A fitted model's guesses

[ML-HSE06 + SOC] MgTe0.125S0.875/Mg0.25Zn0.75Se heterostructure on CdS0.125Se0.875(001) (remark: this method failed a lab check): conduction band offset (Zn0.75Mg0.25Se relative to MgS0.875Te0.125) = -0.6 eV
[ML-HSE06 hybrid DFT] (10-1)-oriented HfNa2Te3 surface (C2/c), from the bulk band edges: ionization potential (IP) = 5.0 eV